Machine-learning estimates (not first-principles results):

formula  symmetry  case  method  median velocity of the phonons responsible for heat conduction [km s⁻¹]
MgSrN2  C2/m, no. 12  for T = 300 K  ML-DFT-r2SCAN  3.22
ordered CaZn1.5Cd2.5S5  Pn-3, no. 201  for T = 300 K  ML-DFT-r2SCAN  1.97
Rb4NaNp3O12  I4/mmm  at 300 K  ML-r2SCAN+U  2.37
W3Ca2O8  Cm, no. 8  for T = 300 K  ML-r2SCAN+U  2.82
InAl4Se7  Pmn21  at 300 K  ML-DFT-r2SCAN  1.63
MoLu2O6  I-42m, no. 121  for T = 300 K  ML-DFT-r2SCAN  2.35
La2BaSiO3N2  P4/mbm, no. 127  for T = 300 K  ML-DFT-r2SCAN  2.66
Cr9Cd3TeS15  P1, no. 1  for T = 300 K  ML-DFT-r2SCAN  2.62
BaMn3V4O14  P21/c, no. 14  for T = 300 K  ML-r2SCAN+U  2.56
ZnDyFrTe3  Cmcm, no. 63  for T = 300 K  ML-r2SCAN+rVV10  1.27
WTaCa2O6  P21/c, no. 14  for T = 300 K  ML-r2SCAN+U  3.02
ordered Al0.125Ga0.875N  Cm, no. 8  for T = 300 K  ML-DFT-r2SCAN  4.10
VSrP2O7  P-1, no. 2  for T = 300 K  ML-r2SCAN+U  2.89
VAl3O7  C2, no. 5  for T = 300 K  ML-DFT-r2SCAN  4.50
ordered Zr1.5Ti0.5CoAg2S6  P1, no. 1  for T = 300 K  ML-DFT-r2SCAN  1.75
LiK3GeO4  P21/c, no. 14  for T = 300 K  ML-DFT-r2SCAN  2.28
ordered Mg0.4Cd0.6Si0.5Ge0.5N2  I-4, no. 82  for T = 300 K  ML-r2SCAN+rVV10  3.71
Sc22Ba2As2C17  P-1, no. 2  for T = 300 K  ML-DFT-r2SCAN  3.31
MnLa6Te10  Pm, no. 6  for T = 300 K  ML-r2SCAN+rVV10  1.59
InCdPSe  R3m, no. 160  for T = 300 K  ML-r2SCAN+rVV10  1.97
ZnIn2Te2O2  P1  at 300 K  ML-r2SCAN+rVV10  1.82
Mg2NbN3  Cmc21  at 300 K  ML-DFT-r2SCAN  3.92
Li4SiO4  P-1, no. 2  for T = 300 K  ML-DFT-r2SCAN  4.67
Nd3Si2O8Br  R3  at 300 K  ML-DFT-r2SCAN  2.50